Estimates, from a fitted model

# ML-estimated forbidden gap [eV]; ML-estimated highest optical mode frequency [wavenumbers]
FeHfO3 = 2.2 696
RbSb5S8 = 1.7 342
Pr4Te3S4 = 1.3 274
CsPPbS0.8Se3.2 = 2.0 527
Li2Sr0.85Ba0.15SnSe4 = 2.2 342
Mn2NCl = 2.8 526
Bi0.34Sb1.66Se2.73S0.27 = 1.0 253
ZnAgAs = 0.43 197